Surrogate-model predictions

ML-DFT-HSE06 run on α-Al2O3 in R-3c, magnesium–boron defect pair (Mg_{Al}–B_{Al}) finished: E_b (isolated defects minus complex) for B_{Al}^•• + Mg_{Al}^× → (B_{Al}-Mg_{Al})^•• = 0.72 eV
estimated DFT-HSE06 run on ZrO2 in P4_2/nmc, vacancy-mediated tin diffusion on the zirconium sublattice, tetragonal, q = -4 finished: migration barrier = 3.09 eV
ML-DFT-r2SCAN run on ZnO in P6_3mc, diffusion of interstitial iodine, wurtzite, q = +3 finished: migration barrier = 0.98 eV
ML-estimated DFT-HSE06 run on zinc-blende GaSb in F-43m, In on Ga's site next to Te on Sb's site finished: E_b (isolated defects minus complex) for neutral pair from neutral constituents = 0.09 eV
estimated DFT-HSE06 run on baddeleyite-type HfO2, calcium–carbon defect pair (Ca_{Hf}–C_{Hf}) finished: E_b (isolated defects minus complex) for C_{Hf}^•• + Ca_{Hf}^× → (C_{Hf}-Ca_{Hf})^•• = 1.58 eV
surrogate DFT-HSE06 run on β-Ga2O3 in C2/m, Zr on Ga's site next to interstitial Mn finished: E_b (isolated defects minus complex) for Zr_{Ga}^• + Mn_{i}^•• → (Zr_{Ga}-Mn_{i})^••• = -0.87 eV
surrogate DFT-HSE06 run on diamond-cubic Ge, sulfur–gold defect pair (S_{Ge}–Au_{Ge}) finished: E_b (isolated defects minus complex) for neutral pair from neutral constituents = 1.83 eV
surrogate DFT-HSE06 run on BN in F-43m, sodium–carbon defect pair (Na_{i}–C_{N}) finished: E_b (isolated defects minus complex) for Fermi energy at mid-gap = 1.1 eV
ML-predicted DFT-HSE06 run on Si2N2O in Cmc2_1, lithium–cobalt defect pair (Li_{i}–Co_{i}) (remark: shallow levels aren't counted) finished: trap level E_t − E_v (2+/0) = 3.76 eV
ML-predicted DFT-HSE06 run on 4H-SiC in P63mc, interstitial C next to interstitial Li finished: E_b (isolated defects minus complex) for C_{i}′′ + Li_{i}^• → (C_{i}-Li_{i})′ = 2.7 eV
surrogate DFT-r2SCAN run on Si in Fd-3m, Ga migration by the interstitial mechanism, diamond-cubic, charge +3 finished: migration barrier = 1.02 eV
ML-predicted DFT-HSE06 run on α-GaN, nitrogen–vacancy defect pair (N_{i}–V_{Ga}) (remark: shallow levels aren't counted) finished: trap level E_t − E_v (-/2-) = 2.63 eV
estimated DFT-HSE06 run on ordered Hf0.5Zr0.5O2 in Pc, titanium–tantalum defect pair (Ti_{Hf}–Ta_{Zr}), ordered alloy phase (remark: shallow levels aren't counted) finished: trap level E_t − E_v (-/2-) = 5.11 eV
estimated DFT-HSE06 run on C in Fd-3m, manganese–lithium defect pair (Mn_{i}–Li_{i}) (remark: shallow levels aren't counted) finished: trap level E_t − E_v (3+/2+) = 0.67 eV
ML-predicted DFT-HSE06 run on molybdenite (MoS2) in P6_3/mmc, tellurium–fluorine defect pair (Te_{S}–F_{S}) finished: E_b (isolated defects minus complex) for Fermi energy at mid-gap = 0.25 eV
ML-DFT-HSE06 run on zincblende InP in F-43m, lithium–gallium defect pair (Li_{i}–Ga_{P}) (remark: shallow levels aren't counted) finished: trap level E_t − E_v (+/0) = 0.55 eV
ML-DFT-HSE06 run on hafnon (HfSiO4), oxygen–aluminum defect pair (O_{i}–Al_{Hf}) finished: E_b (isolated defects minus complex) for Fermi energy at the conduction band edge = -0.66 eV
estimated DFT-HSE06 run on rocksalt MgO, defect pair of vanadium in an interstitial position and a barium substitutional on magnesium finished: E_b (isolated defects minus complex) for neutral pair from neutral constituents = 0.3 eV
ML-DFT-HSE06 run on hexagonal GeO2, zinc–silicon defect pair (Zn_{Ge}–Si_{Ge}) (remark: shallow levels aren't counted) finished: trap depth E_c − E_t (+/0) = 4.77 eV
ML-predicted DFT-HSE06 run on zincblende Si0.5Ge0.5 in F-43m, vacancy–arsenic defect pair (V_{Ge}–As_{Ge}), ordered alloy phase finished: E_b (isolated defects minus complex) for As_{Ge}^• + V_{Ge}′′′ → (As_{Ge}-V_{Ge})′′ = 1.13 eV
ML-DFT-HSE06 run on alpha-quartz SiO2 in P3_221, rhenium–potassium defect pair (Re_{Si}–K_{Si}) finished: E_b (isolated defects minus complex) for K_{Si}′′′ + Re_{Si}^× → (K_{Si}-Re_{Si})′′′ = 0.48 eV
ML-estimated DFT-HSE06 run on TiSrO3 in I4/mcm, diffusion of interstitial fluorine, tetragonal, q = -1 finished: migration barrier = 1.14 eV
ML-DFT-r2SCAN run on Ag in Fm-3m, vacancy-mediated arsenic diffusion on the silver sublattice, fcc finished: migration barrier = 0.53 eV
ML-estimated DFT-HSE06 run on Cu2O in Pn-3m, Cl on O's site next to P on Cu's site finished: E_b (isolated defects minus complex) for Cl_{O}^× + P_{Cu}^× → (Cl_{O}-P_{Cu})^× = 0.96 eV